Machine-learning estimates, not calculations

At the ML-predicted HSE06 level, Li on Ga's site next to interstitial Cu in β-Ga2O3 (remark: shallow levels aren't counted) shows a distance of the +2/+1 level below the conduction band of 3.8 eV.

According to ML-predicted HSE06, Pd occupying one Si site and the K-on-C substitution side by side in 4H-SiC (P63mc) (remark: shallow levels aren't counted) has a transition level below conduction band (+1/0) of 1.74 eV.

At the surrogate HSE06 level, the Be_Ge-Te_O pair in quartz-type GeO2 (remark: shallow levels aren't counted) shows a CBM-referenced depth of ε(+2/+1) of 3.62 eV.

At the ML-estimated HSE06 level, a nearest-neighbor pair of a Na_i interstitial and molybdenum on the hafnium site in polar orthorhombic HfO2 (Pca21) (remark: shallow levels aren't counted) shows a charge transition level (+3/+2) below the conduction band minimum of 3.48 eV.

At the ML-HSE06 level, Mg replacing an Al atom next to an extra, interstitial C atom in θ-Al2O3 (remark: shallow levels aren't counted) shows a ε(-2/-3) measured down from the conduction band edge of 0.82 eV.

According to ML-estimated HSE06, the first-neighbour pair formed by the La monovacancy and a single Mn interstitial in hexagonal La2O3 (remark: shallow levels aren't counted) has a transition level below conduction band (-2/-3) of 0.95 eV.

At the ML-HSE06 level, a complex of Ga occupying one Zr site and P occupying one Zr site at nearest-neighbour separation in monoclinic ZrO2 (P21/c) (remark: shallow levels aren't counted) shows an energy of the +1/0 transition below the conduction band bottom of 4.42 eV.